ML estimates for real and hypothetical materials:

Rb3InGa2SiS8 [P-1] by ML-DFT (r2SCAN) → electronic permittivity by r2SCAN 3.91
KAlSe2 [I4/mcm] by ML-DFT (r2SCAN) → electronic permittivity by r2SCAN 4.34
monolayer antimonene/Pt (110) by ML-r2SCAN+rVV10 with HSE06 band edges (remark: this method failed a lab check) → electron barrier 0.96 eV
Sr2RhPdAl6 [R-3m] by ML-DFT (r2SCAN) → bulk modulus 77 GPa
La8YAgSe8 [Immm] by ML-r2SCAN+rVV10 → plasma frequency 3.29 eV
Ag7PS6 [P213], F on S's site, in the growth that favours it most by ML-r2SCAN with HSE06 band edges (remark: further charges may be stable) → formation energy with Fermi level in mid gap 0.54 eV
Ag4AlOsO6 [R-3m] by ML-DFT (r2SCAN) → hole mass 2.23 m_e
Sr6La8TiO20 [P-3m1] by ML-DFT (PBEsol) → formation energy -3.19 eV per atom
C34H18O2 [C2] by ML-r2SCAN+rVV10 → predicted band gap 1.82 eV
TiGa3 (112) grown on cubic ZnS (110) by ML-r2SCAN+rVV10 (remark: this method failed a lab check) → work of separation 0.94 J/m²
BaSiSb2 [I-42d] by ML-HSE06+D3 → formation energy -0.50 eV per atom
Li2CaCdSb2 [Ima2] by ML-r2SCAN+rVV10 → mean electron effective mass 0.40 electron masses
Fe [P6/mmm], dilute Ca solute by ML-DFT (r2SCAN) → heat of solution from its element 2.87 eV
NiMo2O6 [P42/mnm] by ML-r2SCAN+U → formation energy -1.82 eV per atom
Nb8GaC4 [C2/m] by ML-DFT (r2SCAN) → predicted band gap 0.00 eV
In0.5Al0.3125Ga0.1875P/MgSe on GaAs(110) by ML-HSE06+SOC (remark: this method failed a lab check) → electron barrier from the first layer into the second 0.08 eV
KAsP2O7 [P-1] by ML-GW (G0W0@r2SCAN) → predicted band gap 8.09 eV
Sc3Pb/amorphous SiO2 interface by ML-DFT (r2SCAN) (remark: a learned potential made the glass) → unrelaxed work of separation 2.02 J/m²
Ag2SiS3 (001) grown on AlAs (110) by ML-r2SCAN+rVV10 (remark: this method failed a lab check) → work of separation 0.58 J/m²
amorphous 54.7Ta2O5·34La2O3·11.3TiO2 by ML-hybrid DFT (HSE06) (remark: a learned potential made the glass) → predicted gap with tail states 4.82 eV
Re5SeS [I4mm] by ML-r2SCAN+D4 → predicted band gap 0.00 eV
amorphous Hf0.66Si0.34O0.8N0.8 by ML-r2SCAN+rVV10 (remark: a learned potential made the glass) → Young's modulus 156 GPa
In0.0625Ga0.9375As0.9375P0.0625/In0.1875Al0.25Ga0.5625As0.4375P0.5625 on InAs(110) by ML-HSE06+SOC (remark: this method failed a lab check) → electron barrier from the first layer into the second 0.44 eV
La2Cu4SnGa3 [P-4m2] by ML-DFT (r2SCAN) → bulk modulus 91 GPa
Ba2HfS4 (101) grown on MgGeN2 (010) by ML-r2SCAN+rVV10 (remark: this method failed a lab check) → work of separation 1.03 J/m²
Fe3Pt [Pm-3m], Fe–Pt antisite pair, charge: 0 by ML-DFT (r2SCAN) → energy to exchange two nearby atoms 0.42 eV
Ag2CuBr2Cl [Cmc21], (110)-oriented surface by ML-r2SCAN+rVV10 → surface energy 0.22 J/m²
TaHf2ZrN4 [P21/m], (210)-oriented surface by ML-DFT (r2SCAN) → work function 2.38 eV
Hf3Cu [P4/mmm], (100)-oriented surface by ML-DFT (r2SCAN) → work function 3.63 eV
Cu7Zn4Ge [Cmmm] by ML-r2SCAN+rVV10 → predicted band gap 0.00 eV
Pm-3m ScAl3(111) on Cmc21 Si2N2O(110) by ML-r2SCAN+rVV10 (remark: this method failed a lab check) → work of separation 1.82 J/m²
Fr2NaBi [P63/mmc] by ML-r2SCAN+rVV10 → bulk modulus 11.7 GPa